# Learned estimates of DFT results

With an ML model of a learned potential, we obtain for amorphous Ge51Sb49 a density (d) of 5.37 g/cc.

Calculations on a (10-14)-oriented surface of AgBiP2Se6 (space group R-3, no. 148) with an ML model of the study of adsorption in HSE06+D4 (starting from r2SCAN+rVV10's structures) yield an adsorption energy E_ads of CO calculated using HSE06 with the D4 dispersion correction of -0.30 eV.

With ML-PBEsol, we obtain for La13YMn3Co6 (space group P21/m) a predicted band gap Eg of 0.00 eV.

Calculations on the palladium cobalt manganese fluoride PdCoMnF6 (space group P42nm, no. 102) with ML-r2SCAN+U yield an effective mass of holes of 5.9 m_0.

Calculations on Na5Bi4RhSe2S8 (space group R-3m) with ML-r2SCAN+rVV10 yield a ΔEf of -0.87 eV per atom.

Calculations on Mg3P on amorphous Al2O3 with ML-r2SCAN (remark: a learned potential made the glass) yield a rigid work of separation of 1.90 J m-2.

Calculations on O migration by the vacancy mechanism in Ga2O3 (space group Ia-3) (charge: -2, path: the easiest) with ML-HSE06 on a learned potential's paths yield an Em of 1.07 eV.

With an ML model of a learned potential, we obtain for amorphous Sb49Sc26Al17Ti8 oxynitride with 25% N a density (d) of 4.64 g/cc.